| Crystal | Space group | Case | Method | Result |
|---|---|---|---|---|
| ScGaFeCu7Ge6 | Pmmn | - | ML-r2SCAN | hydrostatic bulk modulus 114 GPa |
| BaZrSe3 | #5 | absolute temperature 300 K | ML-r2SCAN+rVV10 | lattice thermal conductivity (c) 0.80 W/(m K) |
| ScGaPdCu | #216 | - | ML-r2SCAN | interband ε2 (0.5 eV) 40.8 |
| ZrTiNb | Imma | - | ML-r2SCAN | states at Fermi level 1.47 per eV per atom |